Estimates from a network trained on simulations for materials that may not exist (not simulated directly).

ML-r2SCAN gives ScTiB4 (P6/mmm) an elastic stiffness constant C33 of 437 GPa. ML-r2SCAN+rVV10 predicts that AuInS2 (Ibam) has an elastic stiffness constant C33 of 68 GPa. ML-r2SCAN gives Sc2PtAl (P4/mmm) an elastic stiffness constant C33 of 140 GPa. ML-r2SCAN predicts that K3Mg15Np2Cu2O25 (P3m1) has an elastic stiffness constant C33 of 219 GPa. ML-r2SCAN gives La3Zn2Ga2Ir4 (R-3m) an elastic stiffness constant C33 of 160 GPa. ML-r2SCAN gives Gd2AlSn2 (C2/c) an elastic stiffness constant C33 of 124 GPa. ML-r2SCAN predicts that SrSe2O7 (P-1) has an elastic stiffness constant C33 of 29 GPa. ML-r2SCAN gives ScAsB24 (P-42m) an elastic stiffness constant C33 of 481 GPa. ML-r2SCAN gives CaLa3Ga4 (P4/mmm) an elastic stiffness constant C33 of 73 GPa. ML-r2SCAN+rVV10 predicts that Ba2In2SbAs (P-6m2) has an elastic stiffness constant C33 of 54 GPa. ML-r2SCAN+rVV10 predicts that AcSeCl (R-3m) has an elastic stiffness constant C33 of 50 GPa. ML-r2SCAN+rVV10 predicts that SnTe4 (P4/mcc) has an elastic stiffness constant C33 of 61 GPa. ML-r2SCAN predicts that GdNi4Si4 (P42/nmc) has an elastic stiffness constant C33 of 277 GPa. ML-r2SCAN gives Hf3In7Cu6AgRh2 (Pmn21) an elastic stiffness constant C33 of 176 GPa. ML-r2SCAN gives NiMo8 (I4/mmm) an elastic stiffness constant C33 of 453 GPa. ML-r2SCAN gives ordered Cl3In0.25Al0.75 (P4/mmm) an elastic stiffness constant C33 of 31 GPa.